YBiGe2O7 in Imma; ML-hybrid DFT (HSE06); optical dielectric constant: 4.63